Estimates, from a fitted model

Table. ML-estimated atomic volume [Å³].
CuP3H6AuC5O, 13.72
monoclinic RbZrF5 (P21/c), 15.82
GaSiRh2, 13.16
TmCdP, 21.8
Ni2S3Tl, 18.83
Cd6Pr3I19, 38.4
Al2W0.9Rh0.1, 15.13
YMg0.8Al0.2, 26.8
KH2B3NO2, 12.82
Ba2Cd(BO3)2, 13.59
EuC2N2Cl2, 19.51
BaTb2NiS5, 22.2
BaNb2Sb2O9, 14.27
LiBeH5CCl4N, 14.86
CoSi4H4, 12.40
TeF, 22.1
Sc6Al16Pd7, 16.55
AgGeS2, 21.5
Ti5P3, 14.77
SmAgSeF, 19.59
Rb2H12O7, 9.98
monoclinic Sr2LuMoO6 (P21/c), 13.57
Cr7O8, 10.03
BaV(PO4)2, 13.18